Learned estimates of DFT results for real and hypothetical materials:

When C on the P site in Lu₂In₃P₅ (space group #10) (at the allowed chemical potentials that minimize its formation energy) is calculated with ML-r2SCAN with HSE06 band edges (remark: further charges may be stable), the energy of defect formation with the Fermi level at the gap centre is 2.06 eV. When ScZnBMo₄C₃ (space group #12) is calculated with ML-r2SCAN, the estimated Eg is 0.00 eV. We ran ML-r2SCAN on Ca23NiHf4S32 (space group Cmmm) and found that its shear modulus is 38.0 GPa. We ran an ML model of the study of adsorption in HSE06+D4 (starting from r2SCAN's structures) on the (110) surface of Ta5Sn4 (space group I4/m) and found that its energy change on hydrogen adsorption using the HSE06 hybrid functional with Grimme's D4 dispersion is -0.49 eV. We ran ML-HSE06 on Sr₃C₂Br₁₂N₄ (101) (space group #4) (from the bulk band edges) and found that its valence band maximum below the vacuum level is 7.42 eV. We ran ML-r2SCAN on Fe2NiAl3 (space group P63/mmc) and found that its B0 is 141 GPa. When HfCu₃Ga (space group #63) is calculated with ML-r2SCAN, the free-carrier plasma frequency is 4.39 eV. When Y₄AgS₂ (space group #194) is calculated with ML-r2SCAN, the estimated Eg is 0.00 eV. When Ca₃YAu₄ (211) (space group #229) is calculated with ML-r2SCAN, the surface formation energy is 0.85 J m-2. When PbLaFeBaO6 (space group Pc) is calculated with ML-r2SCAN+U and HSE06, the static dielectric constant is 27.5. When the junction between gallium antimonide and In₀.₂₅Al₀.₇₅As grown on In₀.₇₅Al₀.₂₅As(001) is calculated with ML-HSE06 with spin–orbit coupling (remark: this method failed a lab check), the band offset VBM(GaSb) − VBM(In₀.₂₅Al₀.₇₅As) is 1.00 eV. We ran an ML model of a dielectric-dependent hybrid with spin–orbit coupling on the junction between β-Al₀.₂₅In₀.₂₅Ga₁.₅O₃ and β-Al₁.₂₅Ga₀.₇₅O₃ grown on β-AlIn₀.₅Ga₀.₅O₃(010) (remark: this method failed a lab check) and found that its band offset CBM(β-Al₁.₂₅Ga₀.₇₅O₃) − CBM(β-Al₀.₂₅In₀.₂₅Ga₁.₅O₃) is 1.22 eV. We ran ML-r2SCAN on largely disordered lanthanum on an a-SiO₂ substrate (remark: a learned potential made the glass) and found that its work per unit area to separate the interface without relaxation is 3.40 J m-2. We ran ML-r2SCAN+rVV10 on AlInN₂(010) [wurtzite (10-10)]/gold(100) (remark: this method failed a lab check) and found that its work of separation (WoS) is 1.92 J m-2. When Au on the Zn site in ZnSiSb₂ (space group #122) is calculated with ML-HSE06 (remark: further charges may be stable), the charge-state transition level (+1/0) referenced to the VBM is 0.01 eV. We ran ML-r2SCAN on Mg₂RhCu₃ (202̄1) (space group #194) and found that its workfunction is 4.03 eV. When VZnC (space group #123) is calculated with ML-r2SCAN, the free-carrier plasma frequency is 4.21 eV. When TbPSi (space group Imma) is calculated with ML-r2SCAN, the B0 is 92 GPa. We ran ML-r2SCAN+rVV10 with HSE06 band edges on SnSb₂Te₄(0001) grown on rhombohedral germanium telluride (112̄0), fit 2 and found that its band offset VBM(SnSb₂Te₄) − VBM(GeTe) is -0.04 eV. We ran ML-r2SCAN on Mg₃Sr on an a-HfSiO₄ substrate, with 7 O/nm² at the interface (remark: a learned potential made the glass; this method failed a lab check) and found that its effective gate work function φm,eff is 3.62 eV. We ran ML-r2SCAN+D3 on amorphous Ge₁₈Sb₄₃Se₃₉ (remark: a learned potential made the glass) and found that its estimated electronic gap not counting tail states is 1.13 eV. We ran ML-r2SCAN+rVV10 on CaCr₂Te₄ (space group #227) and found that its B0 is 51.4 GPa. We ran ML-r2SCAN+rVV10 on amorphous Si₀.₄₂B₀.₃₈P₀.₁₃La₀.₀₇O₁.₈₄ (remark: a learned potential made the glass) and found that its mass density is 2.46 g/cm³. When Li₂YBiTe (0001) (space group #164) is calculated with ML-r2SCAN, the valence band maximum below the vacuum level is 3.41 eV. We ran ML-HSE06 on Cd₂BeTe₃ (space group #36) and found that its electronic dielectric constant is 7.11. When the (001) surface of MoMn2Si (space group P42/mmc) is calculated with ML-r2SCAN, the workfunction is 4.11 eV. When F on the Te site in HgBeTe₂ (space group #122) (at the allowed chemical potentials that minimize its formation energy) is calculated with ML-r2SCAN+rVV10 with HSE06 band edges (remark: further charges may be stable), the energy of defect formation with the Fermi level at the gap centre is 1.94 eV. We ran ML-HSE06 on ScBr3 (space group C2/m) and found that its electronic dielectric constant is 3.64. We ran ML-r2SCAN on Ta₄Co₅As₅ (space group #82) and found that its formation energy from the elements is -0.47 eV/atom. We ran ML-DD-RSH-CAM on Li on Zn's site in Ca5ZnO6 (space group C2/m) (remark: further charges may be stable) and found that its charge-state transition level (+1/0) referenced to the VBM is 1.15 eV. When HfRuW3N2 (space group Pbcn) is calculated with ML-r2SCAN, the shear modulus is 173 GPa. We ran ML-r2SCAN+rVV10 on RaNb₂Sb₂Te₂F₁₆ (space group #164) and found that its valence-band hole effective mass is 6.0 m0.